* orthorhombic ScMoGa in Imma: ML-r²SCAN plasma frequency 4.36 eV
* tetragonal Rh4Cu3Bi in I4/mmm: ML-r²SCAN plasma frequency 3.94 eV
* orthorhombic YAlAs2 in Amm2: ML-r2SCAN+rVV10 plasma frequency 2.94 eV
* tetragonal SrYS2 in P4/mmm: ML-r2SCAN+rVV10 plasma frequency 4.73 eV
* hexagonal Ti2Te3 in P6_3/mmc: ML-r2SCAN+rVV10, from the Fermi surface mean plasma frequency 1.51 eV
* cubic Ni20SiOs14 in Fm-3m: ML-r²SCAN plasma frequency 2.98 eV
* Sc5Ga2C3 in R-3m: ML-r²SCAN plasma energy in r2SCAN 3.57 eV
* cubic NbMo2Al in Fm-3m: ML-r²SCAN plasma frequency 4.09 eV